Machine-learning estimates for known or invented materials (not simulated directly):

Task: estimate the ML-r²SCAN result for Ti13Fe2 (P-1, no. 2).
Answer: interband part of Im ε(ω) at a photon energy of 0.75 eV 52